According to ML-r2SCAN+rVV10, melt-quenched amorphous Si–Al–O–N (29.1 at.% Si, 10.2 at.% Al, 35.2 at.% O and 25.5 at.% N) (remark: a learned potential made the glass) has a tensile modulus of 157 GPa.
According to ML-r2SCAN+rVV10, melt-quenched amorphous In–Bi–O (27.2 at.% In, 12.8 at.% Bi and 60 at.% O) (remark: a learned potential made the glass) has a tensile modulus of 74 GPa.
According to ML-r2SCAN+rVV10, amorphous Co72Li14P14 oxide (remark: a learned potential made the glass) has a tensile modulus of 86 GPa.
At the ML-r2SCAN+rVV10 level, amorphous Ta65B35 oxide (remark: a learned potential made the glass) shows a tensile modulus of 76 GPa.
According to ML-r2SCAN+rVV10, melt-quenched amorphous Te–Nb–Al–O (22.2 at.% Te, 8.4 at.% Nb, 1.6 at.% Al and 67.8 at.% O) (remark: a learned potential made the glass) has a tensile modulus of 53 GPa.
At the ML-r2SCAN+rVV10 level, melt-quenched amorphous Si–Al–Ca–O (25.3 at.% Si, 6.8 at.% Al, 3.6 at.% Ca and 64.3 at.% O) (remark: a learned potential made the glass) shows a tensile modulus of 72 GPa.
At the ML-r2SCAN+rVV10 level, melt-quenched amorphous Zn–In–Ga–Si–O (24.6 at.% Zn, 7.9 at.% In, 6.1 at.% Ga, 5.3 at.% Si and 56.1 at.% O) (remark: a learned potential made the glass) shows a tensile modulus of 94 GPa.
According to ML-r2SCAN+rVV10, melt-quenched amorphous GeSiTe (atomic ratio Ge:Si:Te = 20:49:31) (remark: a learned potential made the glass) has a tensile modulus of 51.6 GPa.
According to ML-r2SCAN+rVV10, amorphous B36Si32Ta24Ga8 oxynitride with 42% N (remark: a learned potential made the glass) has a tensile modulus of 104 GPa.
According to ML-r2SCAN+rVV10, melt-quenched amorphous Si:H (65 at.% Si and 35 at.% H, density 2.215 g/cm³) (remark: a learned potential made the glass) has a tensile modulus of 90 GPa.
At the ML-r2SCAN+rVV10 level, melt-quenched amorphous GeSbTe (atomic ratio Ge:Sb:Te = 19:44:37) (remark: a learned potential made the glass) shows a tensile modulus of 27.5 GPa.
According to ML-r2SCAN+rVV10, melt-quenched amorphous Sn–Zn–W–O (15.9 at.% Sn, 14.5 at.% Zn, 5.8 at.% W and 63.8 at.% O) (remark: a learned potential made the glass) has a tensile modulus of 99 GPa.